ML estimates for real and hypothetical materials

1. WMoCS3 (P3m1), T = 300 K: ML-r2SCAN+rVV10 cutoff frequency for 50% of the phonon heat transport 111 cm⁻¹
2. sodium aluminum tungstate (C2/c), T = 300 K: ML-r2SCAN cutoff frequency for 50% of the phonon heat transport 48.4 cm⁻¹
3. CuBr3 (P-1), T = 300 K: ML-r2SCAN+U+rVV10 cutoff frequency for 50% of the phonon heat transport 32.0 cm⁻¹
4. Sb7AsO20 (Pm), T = 300 K: ML-r2SCAN cutoff frequency for 50% of the phonon heat transport 72.7 cm⁻¹
5. Li2CaP2 (I4/mmm), at 300 K: ML-r2SCAN+rVV10 cutoff frequency for 50% of the phonon heat transport 94 cm⁻¹
6. C26H16F8P2 (P-1), T = 300 K: ML-r2SCAN+rVV10 cutoff frequency for 50% of the phonon heat transport 44.2 cm⁻¹
7. MnRuP4 (P2/m), T = 300 K: ML-r2SCAN cutoff frequency for 50% of the phonon heat transport 142 cm⁻¹
8. CaFe8In4V2O24 (P-3m1), T = 300 K: ML-r2SCAN cutoff frequency for 50% of the phonon heat transport 57.8 cm⁻¹